Throughout this document, values are a machine-learned model's estimates of what the named functional would produce, not calculations or measurements. Some random noise has been added.

Based on ML-predicted r2SCAN+rVV10, the interfacial work of separation for the Au(111)/Ta3N5(011) (pseudobrookite structure) junction incorporating Cl at an areal density of 7.1 nm^-2 (remark: this method failed its lab check) is estimated at about 0.86 J/m².
At the ML-predicted r2SCAN+rVV10 level, the relaxed work of adhesion for Pt3Sn(111)/fluorite-type CaF2(111) with S at a dose of 7.9e14 cm^-2 between film and substrate (remark: this method failed a lab check: a work of adhesion's change between two substrates) is 0.3 J/m2.
In ML-predicted r2SCAN, the relaxed interfacial work of separation associated with an overlayer of Ag(001) on rutile-type MgF2(100) with an amount of Zr equivalent to 1 ML at the buried interface (remark: not checked against measurements) is 0.86 J/m².
We report the ML-predicted r2SCAN relaxed film-substrate work of separation for TiAl(101) deposited over a sheet density of 1.2e15 C atoms per cm² on tetragonal zirconia-type HfO2(101) (remark: not checked against measurements) as 0.0 J/m².
Entry for the TiAl(101)/rock salt-type CaO(001) stack with an amount of B equivalent to 0.90 ML between the layers (remark: not checked against measurements): ML-predicted r2SCAN impurity-modified work of separation = about 1.25 J/m2.
Checked the ML-predicted r2SCAN work of separation after relaxation for TiN(110) (rock salt structure) covered first with P at a dose of 6.6e14 cm^-2 and then with In(101) (remark: not checked against measurements) and got about 0.75 J/m².
Going by ML-predicted r2SCAN, the work of adhesion (energy per area to part the interface into relaxed surfaces, leaving the impurity where the energy is lower) for Ag(111) on Ti-ended Mn5Si3-type Ti5Si3(10-11) with Cr at 13.1 atoms per nm² trapped beneath the film (remark: not checked against measurements) should be about 2.5 J/m2.
Using ML-predicted r2SCAN, we find that the relaxed work of adhesion for the Au(111)/PdSi(111) (MnP structure) stack with Cl at 0.47 monolayer coverage between the layers (remark: not checked against measurements) is 0.1 J/m².
For the TiN(001)/FeSi-type CoSi(001) boundary decorated with 0.22 ML of B (remark: this method has passed no lab check, and failed one on pairs that react), the ML-predicted r2SCAN+rVV10 impurity-modified work of separation is 2.5 J/m².
In ML-predicted r2SCAN+rVV10, the film-substrate work of separation (including relaxation, with the impurity remaining on the surface where it is more stable) associated with NiAl(110) deposited over 2.9 atoms/nm² of Al on TaN(11-20) (ε-TaN structure) (remark: this method has passed no lab check, and failed one on pairs that react) is 1.5 J/m2.
For β-gallia-type Ga2O3(010) coated with Ni(001), with H at an areal density of 5.8 nm^-2 at the boundary (remark: not checked against measurements), the work of adhesion (energy per area to part the interface into relaxed surfaces, leaving the impurity where the energy is lower) at the ML-predicted r2SCAN level of theory is 1.6 J/m2.
System: an interface holding 5.9 atoms of S per square nanometre between W(110) and Mn5Si3-type Ti5Si3(10-10) (remark: not checked against measurements); functional: ML-predicted r2SCAN; relaxed work of separation (impurity left on the energetically preferred surface): 1.4 J/m².
For a layer of V(110) on a substrate of lithium niobate-type LiTaO3(10-10) with a sheet density of 1.1e15 Ti atoms per cm² sandwiched between them (remark: this method failed a lab check: a work of adhesion's change between two substrates), the ML-predicted r2SCAN+rVV10 work of separation after relaxation is about 2.6 J/m².
